ML-HSE06 predicts that EuSb2O6 (Pnma, orthorhombic) has a predicted energy band gap of 0.11 eV.
ML-HSE06 predicts that DyYGaScO6 (P-1, triclinic) (remark: 4f levels left out) has a predicted energy band gap of 6.54 eV.
ML-HSE06 gives Os7Se12S14 (P3, trigonal) a predicted energy band gap of 1.11 eV.
ML-HSE06 gives CaMg2Mo7O24 (P-1, triclinic) a predicted energy band gap of 4.54 eV.
ML-HSE06 gives Cs2NaCo2SnF13 (Immm, orthorhombic) a predicted energy band gap of 4.15 eV.
ML-HSE06 gives NaCu2Mn2V3O12 (C2/c, monoclinic) a predicted energy band gap of 1.70 eV.
ML-HSE06 predicts that calcium sulfite (CaSO3) (P21/m, monoclinic) has a predicted energy band gap of 5.85 eV.
ML-GW (G0W0@HSE06) predicts that KAuPuS3 (C2) has a predicted energy band gap of 1.60 eV.
ML-HSE06 gives ZrInI (P-3m1) a predicted energy band gap of 0.00 eV.
ML-HSE06 gives Y4Zr8NbN14 (C2/c, monoclinic) a predicted energy band gap of 0.00 eV.
ML-HSE06 gives Ca3AcAgBiO9 (Pmc21, orthorhombic) a predicted energy band gap of 1.44 eV.
ML-HSE06 gives ZrNbO3 (R32, rhombohedral) a predicted energy band gap of 1.20 eV.
ML-HSE06 predicts that ZrIr7O16 (P2/m, monoclinic) has a predicted energy band gap of 0.00 eV.
ML-HSE06 gives Zn5In9Ge5BN20 (I-4, tetragonal) a predicted energy band gap of 1.61 eV.
ML-HSE06 predicts that yttrium monocarbide (YC) (Cmcm, orthorhombic) has a predicted energy band gap of 0.00 eV.
ML-HSE06 gives Li2TeH2Se (P-1, triclinic) a predicted energy band gap of 3.51 eV.